# Output of a DFT surrogate for materials that may not exist

- triclinic SrCu<sub>4</sub>O<sub>8</sub>(02-1) slab (P-1, no. 2): ML-r2SCAN surface formation energy 0.43 J m-2
- tetragonal CdGa<sub>2</sub>SnP<sub>4</sub>(001) slab (I-42m, no. 121): ML-r2SCAN surface formation energy 0.89 J m-2
- monoclinic Cu<sub>2</sub>Au<sub>6</sub>Sn(001) slab (C2/m, no. 12): ML-r2SCAN surface formation energy 0.78 J m-2
- ZnNi3O4 (Pmm2), (100) surface: ML-r²SCAN+U surface formation energy 1.19 J m-2